formula	symmetry	theory	magnitude of the spin polarization at the Fermi level [%]
La4Ru	P2/m	ML-r2SCAN	3.9
V6Co6CuPd26	I41/a, tetragonal	ML-r2SCAN	22.0